4H-SiC/amorphous Hf<sub>0.8</sub>Si<sub>0.2</sub>O<sub>1.2</sub> interface / ML-r²SCAN with hybrid band edges (remark: a learned potential made the glass; this method failed a lab check) / electron barrier height 0.89 eV